ML estimates for possibly hypothetical materials (not first-principles results).

When Hf5Si3 on BAs(110) is calculated with ML-r2SCAN, the interface energy is 0.82 J/m^2. When VIr3 on InP(100) is calculated with ML-r2SCAN, the interface energy is 0.84 J/m^2. We ran ML-r2SCAN on TaB2 on Si(111), with segregated Al and found that its interface energy is 1.07 J/m^2. When WGe2 on InGaP2(110) is calculated with ML-r2SCAN, the interface energy is 1.15 J/m^2. When TiIr3 on β-Ga2O3(010) is calculated with ML-r2SCAN, the interface energy is 1.43 J/m^2. When LaCu2 on Si(111) is calculated with ML-r2SCAN, the interface energy is -0.52 J/m^2. When TaCo2Ga on GaN(000-1) is calculated with ML-r2SCAN, the interface energy is 2.19 J/m^2. We ran ML-r2SCAN on Rh2Si on AlGaN2(10-10) and found that its interface energy is 1.87 J/m^2. We ran ML-r2SCAN on NiAl on Ge(111) and found that its interface energy is 1.05 J/m^2. When K on α-Ga2O3(11-20) is calculated with ML-r2SCAN, the interface energy is -1.00 J/m^2. We ran ML-r2SCAN on V3B2 on F-terminated diamond(110) and found that its interface energy is -2.34 J/m^2. When ScIr on GaN(10-10) is calculated with ML-r2SCAN, the interface energy is 0.54 J/m^2.